Machine-learning estimates, not calculations

estimated r2SCAN+rVV10 run on P4/mbm Nb3Si2(110) on Pm-3m YbPd(110) finished: interfacial work of separation = 3.36 J/m^2
estimated r2SCAN+rVV10 run on Pm-3m NdZn(110) on Fm-3m PtSn2(110) finished: interfacial work of separation = 2.16 J/m^2